Estimates, from a fitted model

For each compound: ML-estimated photoelectric threshold [electronvolts]; ML-estimated energy gap [eV]; ML-estimated Debye temperature Θ_D [kelvin]
KCeO2 is 2.7 3.0 361
BiI2.75Br0.25 is 6.5 1.8 107
NiS3F is 6.5 1.6 308
Bi4Rh2S5 is 5.3 0.53 216
SnI0.1Cl1.9 is 6.7 3.7 162
Rb2SrPt2C8O8 is 6.4 3.2 222
NaBAsN3 is 6.1 4.1 580
Sn3P4 is 5.1 0.9 287
SrSb2(SO)2 is 5.9 2.5 222
Cl0.04H3.96AuC2S2N3 is 6.3 2.7 187
LaC8O6F4 is 8.3 4.2 238
thulium bromide (TmBr3) is 7.8 5.1 139
Co8GaS8 is 5.7 0.25 398
Fe4Ag2O7 is 5.9 1.8 382
CH5N2GeBr3 is 6.5 3.0 180
BaAgSeF is 4.8 2.5 229
PtI is 5.3 1.1 128
As10B3Ge3Rb9 is 3.2 1.5 166